# Neural-network predictions for possibly hypothetical materials (not first-principles results)

Task: estimate the ML-r²SCAN+rVV10 result for Fm$\bar{3}$m NbN(100) grown on P4$_2$/mnm MnF$_2$(100).
Answer: interface dipole -1.51 eV

Q: What does ML-r²SCAN+rVV10 give for P6$_3$/mmc Al$_5$C$_3$N(0001) grown on P2/c NiWO$_4$(010)?
A: The interface dipole is -0.31 eV.

Task: estimate the ML-r²SCAN+rVV10 result for Fm$\bar{3}$m CaSe(100) grown on Pmc2$_1$ InGaN$_2$(100) [wurtzite (11-20)].
Answer: interface dipole -0.81 eV

Task: estimate the ML-r²SCAN+rVV10 result for P-31m Ta2N(10-10) on Pnma AlO2H(100).
Answer: interface dipole 1.68 eV

Q: What does ML-r²SCAN+rVV10 give for R-3m KErS2(0001) on F-43m InSb(110)?
A: The interface dipole is -2.15 eV.

Q: What does ML-r²SCAN+rVV10 give for P6/mmm TiB2(10-12) on F-43m InAs(110)?
A: The interface dipole is -0.82 eV.

Q: What does ML-r²SCAN+rVV10 give for R$\bar{3}$m RbErS$_2$(10$\bar{1}$4) grown on Pnma Sr$_3$GeO(100)?
A: The interface dipole is 0.08 eV.

Task: estimate the ML-r²SCAN+rVV10 result for I4$_1$/amd MoB(001) grown on I222 Ag$_2$BaSnS$_4$(001), lattice match 2.
Answer: interface dipole -0.08 eV